Estimated by a model fitted to DFT

{"compound": "BeO", "space_group": "P63mc", "system": "C_O bound to a nearest-neighbour O vacancy [0], wurtzite", "method": "estimated r2SCAN", "hopping barrier for long-range diffusion [eV]": 3.03}
{"compound": "baddeleyite-type HfO2", "system": "Re_Hf-K_i pair", "method": "ML-estimated HSE06", "remark": "shallow levels aren't counted", "+1/0 thermodynamic level (from VBM) [eV]": 4.5}
{"compound": "alpha-quartz GeO2", "space_group": "P3121", "system": "one Ti atom in place of a host Ge atom directly beside the Si-on-Ge substitution", "method": "estimated HSE06", "energy gain upon Si_Ge(0) + Ti_Ge(0) → Si_Ge–Ti_Ge(0) [eV]": 0.01}
{"compound": "α-quartz SiO2", "space_group": "P3221", "system": "Mg_Si-V_Si complex", "method": "ML-predicted HSE06", "remark": "shallow levels aren't counted", "ε(-1/-2) referenced to the valence band edge [eV]": 3.7}
{"compound": "β-Ga2O3", "system": "Cl_O-Mn_i complex", "method": "estimated HSE06", "binding energy (positive if they attract) (Cl_O(+1) + Mn_i(+3) → Cl_O–Mn_i(+4)) [eV]": -1.28}
{"compound": "silicon", "system": "nearest-neighbour configuration of a single Mn interstitial and an interstitial Mn atom", "method": "ML-estimated HSE06", "binding energy (positive if they attract) (Fermi level at the conduction band's bottom) [eV]": 1.13}
{"compound": "zinc-blende InP", "space_group": "F-43m", "system": "extra Fe atom between lattice sites as a nearest neighbour of an interstitial N atom", "method": "ML-HSE06", "binding energy for E_F pinned at the valence band's top [eV]": 0.41}
{"compound": "alpha-CaF2", "system": "Cl at a F site paired with Li substituting for Ca", "method": "surrogate HSE06", "remark": "shallow levels aren't counted", "transition level above valence band (0/-1) [eV]": 2.59}
{"compound": "diamond (C)", "system": "substitutional F on the C site with substitutional Ga on the C site as its nearest neighbour", "method": "ML-estimated HSE06", "defect-pair binding energy for F_C(+2) + Ga_C(0) → F_C–Ga_C(+2) [eV]": 4.99}
{"compound": "hexagonal La2O3", "system": "Ta(i) [+2]", "method": "ML-estimated HSE06", "migration barrier [eV]": 1.87}
{"compound": "germanium", "system": "Bi on the Ge sublattice immediately neighbouring the C interstitial", "method": "ML-predicted HSE06", "binding energy when E_F lies at the valence band's top [eV]": 0.19}
{"compound": "rhombohedral LaAlO3", "system": "Be on La's site next to Ti on La's site", "method": "surrogate HSE06", "binding energy, neutral complex from neutral partners [eV]": 3.02}
{"compound": "bixbyite Y2O3", "system": "substitutional Zn on the Y sublattice next to an extra, interstitial H atom", "method": "ML-predicted HSE06", "remark": "shallow levels aren't counted", "energy of the 0/-2 transition above the valence band top [eV]": 3.96}
{"compound": "monoclinic ZrO2", "system": "diffusing Pd interstitials with charge +1", "method": "ML-predicted r2SCAN", "migration enthalpy [eV]": 2.83}
{"compound": "rutile TiO2", "system": "Mg at a site normally held by Ti next to Ag on the Ti sublattice", "method": "surrogate HSE06", "stabilization energy of the pair in Ag_Ti(-3) + Mg_Ti(-2) → Ag_Ti–Mg_Ti(-5) [eV]": -0.38}
{"compound": "NiSi2", "space_group": "Fm-3m", "system": "interstitial hydrogen diffusion, fluorite-type", "method": "ML-r2SCAN", "long-range migration barrier [eV]": 0.5}
{"compound": "wurtzite GaN", "system": "indium at a gallium site paired with tantalum replacing a gallium atom", "method": "surrogate HSE06", "remark": "shallow levels aren't counted", "+1/0 thermodynamic level below the CBM [eV]": 0.21}
{"compound": "4H-SiC", "system": "nearest-neighbor pair of a N_i interstitial and fluorine in place of one silicon atom", "method": "surrogate HSE06", "Fermi-level-dependent binding energy at the valence band's top [eV]": 1.71}
{"compound": "ZnS", "space_group": "F-43m", "system": "migration of interstitial Bi, zinc-blende, charge +1", "method": "ML-r2SCAN", "kinetic barrier to long-range diffusion [eV]": 0.81}
{"compound": "zinc-blende CdTe", "system": "substitutional Y on the Cd sublattice beside a Cl atom occupying a Te site", "method": "estimated HSE06", "association energy for Cl_Te(+1) + Y_Cd(+1) + 2 e⁻ → Cl_Te–Y_Cd(0) [eV]": 0.24}
{"compound": "ZnSe", "space_group": "F-43m", "system": "diffusing Pd interstitials with charge +1, zinc-blende", "method": "surrogate HSE06", "activation energy for migration [eV]": 0.2}
{"compound": "InGaZnO4", "space_group": "P2/m", "system": "Ga vacancy paired with one Nb atom in place of a host Zn atom at nearest-neighbour distance, an ordered alloy", "method": "surrogate HSE06", "reaction energy gain for Nb_Zn(+3) + v_Ga(-3) → Nb_Zn–v_Ga(0) [eV]": 3.53}
{"compound": "zinc-blende GaAs", "space_group": "F-43m", "system": "1NN complex of the Al_Ga substitutional defect with Hf at a site normally held by Ga", "method": "ML-HSE06", "binding energy (positive if they attract) (Fermi level at the conduction band's bottom) [eV]": -0.01}
{"compound": "β-Si3N4", "system": "Al on Si's site next to S on N's site", "method": "ML-estimated HSE06", "binding energy (positive if they attract) (Al_Si(0) + S_N(+1) → Al_Si–S_N(+1)) [eV]": 0.43}
{"compound": "θ-Al2O3", "space_group": "C2/m", "system": "substitutional Ta on the Al site as a nearest neighbour of a single Si atom replacing O", "method": "ML-HSE06", "binding energy (positive if they attract) (Si_O(+2) + Ta_Al(+2) → Si_O–Ta_Al(+4)) [eV]": -1.03}
{"compound": "SiGe, ordered as zinc blende (the real alloy is random)", "system": "O occupying one Ge site immediately neighbouring Sc at a site normally held by Si", "method": "ML-estimated HSE06", "energy lowering upon pairing, O_Ge(+2) + Sc_Si(-1) → O_Ge–Sc_Si(+1) [eV]": 2.03}
{"compound": "bulk 2H-MoS2", "system": "nearest-neighbor pair of Cl in place of one S atom and a B atom occupying a Mo site", "method": "surrogate HSE06", "equilibrium binding energy at the valence band's top [eV]": 0.96}
{"compound": "HfSiO4", "space_group": "I41/amd", "system": "Ta migration by the interstitial mechanism, zircon-type, charge 0", "method": "estimated r2SCAN", "migration barrier [eV]": 0.54}
{"compound": "zinc-blende ZnTe", "system": "mobile interstitial S carrying total charge 0", "method": "ML-estimated HSE06", "rate-limiting migration barrier [eV]": 0.67}
{"compound": "2H-WSe2", "space_group": "P63/mmc", "system": "nearest-neighbor pair of a Ni atom at an interstitial site and Na in place of one W atom", "method": "ML-estimated HSE06", "remark": "shallow levels aren't counted", "-2/-3 level relative to the VBM [eV]": 1.05}
{"compound": "ZrSiO4", "space_group": "I41/amd", "system": "Sn migration by the interstitial mechanism, zircon-type, charge +4", "method": "ML-r2SCAN", "activation energy for migration [eV]": 1.21}
{"compound": "HfZrO4", "space_group": "Pc", "system": "complex of the C_O substitutional defect and a single Cd atom replacing Hf at nearest-neighbour separation, an ordered alloy", "method": "ML-predicted HSE06", "remark": "shallow levels aren't counted", "location of ε(+4/+2) above the valence band edge [eV]": 2.68}